Estimated by a model fitted to DFT

{"compound": "monoclinic HfO2", "system": "Ag at a site normally held by Hf paired with the Co interstitial at nearest-neighbour distance", "method": "ML-estimated HSE06", "energy gain upon Ag_Hf(-1) + Co_i(+3) → Ag_Hf–Co_i(+2) [eV]": 1.61}
{"compound": "baddeleyite (ZrO2)", "system": "one Sn atom in place of a host Zr atom and Sn occupying one Zr site side by side", "method": "surrogate HSE06", "neutral-state association energy [eV]": 0.12}
{"compound": "4H-SiC", "system": "Cu on Si's site next to P on Si's site", "method": "ML-estimated HSE06", "neutral complex dissociation energy [eV]": 3.17}
{"compound": "alpha-quartz SiO2", "space_group": "P3221", "system": "Y atom occupying a Si site beside Ge on the Si site", "method": "estimated HSE06", "complex binding energy for total charge 0 [eV]": 0.16}